Machine-learning estimates, not calculations

Task: estimate the ML-predicted HSE06 result for the Se–Mn complex (Se_As–Mn_i) in ZB GaAs.
Answer: binding energy (positive if they attract) (Se_As(+1) + Mn_i(+1) → Se_As–Mn_i(+2)) -0.24 eV

Q: What does ML-predicted HSE06 give for Y on Si's site next to interstitial O in alpha-quartz SiO2 (P3221)?
A: The binding energy (positive if they attract) (Y_Si(-1) + O_i(0) → Y_Si–O_i(-1)) is 0.86 eV.

Q: What does ML-predicted HSE06 give for interstitial Cl diffusion in bixbyite Y2O3 (q=-1)?
A: The migration barrier is 1.6 eV.

Q: What does ML-estimated HSE06 give for P on Al's site next to Se on O's site in θ-Al2O3 (C2/m)?
A: The binding energy (positive if they attract) (P_Al(+2) + Se_O(0) → P_Al–Se_O(+2)) is 0.64 eV.

Q: What does surrogate HSE06 give for the As–Ge complex (As_La–Ge_La) in A-La2O3 (remark: shallow levels aren't counted)?
A: The transition level above valence band (-3/-5) is 4.58 eV.

Q: What does ML-r²SCAN give for Cu migration by the interstitial mechanism in InP (F-43m) (zinc-blende, charge +2)?
A: The migration barrier is 0.76 eV.

Q: What does ML-predicted HSE06 give for the Se–Cu complex (Se_Si–Cu_i) in diamond cubic Si (Fd-3m, No. 227) (remark: shallow levels aren't counted)?
A: The transition level above valence band (+1/0) is 0.89 eV.

Task: estimate the ML-HSE06 result for the In–F complex (In_Zr–F_i) in monoclinic ZrO2 (P2_1/c, No. 14).
Answer: binding energy (positive if they attract) (In_Zr(-1) + F_i(-1) → In_Zr–F_i(-2)) -0.02 eV

Task: estimate the estimated HSE06 result for the Ag–Al complex (Ag_Hf–Al_Hf) in monoclinic HfO2 (remark: shallow levels aren't counted).
Answer: transition level above valence band (-1/-2) 1.21 eV

Task: estimate the ML-HSE06 result for the Sn–Zn complex (Sn_Ge–Zn_Ge) in diamond-cubic Ge (Fd-3m, No. 227).
Answer: binding energy (positive if they attract) (between neutral defects) 0.1 eV

Task: estimate the ML-estimated HSE06 result for the Al–F complex (Al_Ge–F_i) in tetragonal GeO2.
Answer: binding energy (positive if they attract) (Fermi level at the conduction band's bottom) -0.18 eV

Q: What does ML-estimated HSE06 give for the Ag–C complex (Ag_Si–C_i) in zircon (ZrSiO4) (remark: shallow levels aren't counted)?
A: The transition level above valence band (+1/-1) is 3.13 eV.

Q: What does ML-estimated HSE06 give for the Te–W complex (Te_O–W_Hf) in ordered Hf0.5Zr0.5O2 (Pc, No. 7) (alloy with ordered site occupancy)?
A: The binding energy (positive if they attract) (between neutral defects) is 0.84 eV.

Task: estimate the ML-estimated HSE06 result for Pt migration by the interstitial mechanism in ZnTe (F-43m) (zinc-blende, charge +2).
Answer: migration barrier 0.83 eV

Q: What does surrogate HSE06 give for Ca on Ga's site next to Y on Ga's site in wurtzite GaN (P63mc) (remark: shallow levels aren't counted)?
A: The transition level above valence band (0/-1) is 0.55 eV.

Q: What does ML-predicted HSE06 give for the Ag–Ti complex (Ag_C–Ti_Si) in zinc-blende SiC (remark: shallow levels aren't counted)?
A: The transition level above valence band (+1/0) is 0.79 eV.

Q: What does ML-estimated HSE06 give for Ge on Zn's site next to interstitial Be in zinc-blende ZnSe (F-43m) (remark: shallow levels aren't counted)?
A: The transition level below conduction band (+4/+2) is 2.07 eV.

Task: estimate the ML-HSE06 result for interstitial Sb diffusion in bulk 2H-WS2 (q=0).
Answer: migration barrier 0.85 eV

Task: estimate the surrogate r²SCAN result for interstitial Co diffusion in wurtzite AlN (q=+3).
Answer: migration barrier 2.78 eV

Task: estimate the ML-HSE06 result for the As–Li complex (As_O–Li_Ga) in beta-Ga2O3 (remark: shallow levels aren't counted).
Answer: transition level above valence band (+1/-1) 2.81 eV

Q: What does ML-estimated HSE06 give for the Mg–C complex (Mg_Si–C_i) in β-Si3N4 (P6_3/m, No. 176) (remark: shallow levels aren't counted)?
A: The transition level above valence band (-1/-2) is 3.47 eV.

Task: estimate the ML-predicted HSE06 result for a missing O atom paired with the vanadium interstitial in cubic In2O3 (remark: shallow levels aren't counted).
Answer: transition level above valence band (+3/+2) 2.02 eV

Q: What does estimated HSE06 give for B on Zn's site next to interstitial Zn in wurtzite ZnO (P63mc) (remark: shallow levels aren't counted)?
A: The transition level below conduction band (+3/+1) is 0.52 eV.

Task: estimate the ML-estimated r²SCAN result for C migration by the interstitial mechanism in CdTe (F-43m) (zinc-blende, charge -2).
Answer: migration barrier 0.92 eV

Q: What does ML-predicted HSE06 give for Al on Cu's site next to In on Cu's site in Cu2O (Pn-3m)?
A: The binding energy (positive if they attract) (Al_Cu(0) + In_Cu(0) → Al_Cu–In_Cu(0)) is 0.11 eV.

Q: What does ML-predicted HSE06 give for Mn on Sc's site next to interstitial C in cubic Sc2O3 (Ia-3) (remark: shallow levels aren't counted)?
A: The transition level above valence band (+4/+3) is 1.87 eV.

Task: estimate the estimated HSE06 result for Na on Be's site next to interstitial Cu in wurtzite BeO (P63mc) (remark: shallow levels aren't counted).
Answer: transition level above valence band (0/-2) 8.06 eV

Q: What does ML-estimated HSE06 give for the Si–Si complex (Si_Ti–Si_Ti) in rutile TiO2 (P4_2/mnm, No. 136) (remark: shallow levels aren't counted)?
A: The transition level above valence band (+1/0) is 0.44 eV.

Task: estimate the ML-r²SCAN result for diffusion of W-site I via W vacancies in bcc W.
Answer: migration barrier 2.21 eV

Task: estimate the ML-predicted HSE06 result for the Lu–Cu complex (Lu_Mg–Cu_i) in MgO (Fm-3m, No. 225).
Answer: binding energy (positive if they attract) (Lu_Mg(+1) + Cu_i(+2) → Lu_Mg–Cu_i(+3)) -0.9 eV

Q: What does estimated HSE06 give for the vacancy–K complex (v_As–K_i) in zinc-blende AlAs?
A: The binding energy (positive if they attract) (between neutral defects) is 1.97 eV.

Task: estimate the ML-HSE06 result for I on Ge's site next to interstitial Li in zinc-blende SiGe (F-43m) (an ordered alloy).
Answer: binding energy (positive if they attract) (between neutral defects) 0.85 eV